At the ML-r2SCAN level, BePt4 [I4/m] shows a reflectance at a wavelength of 633 nm of 68.4 %.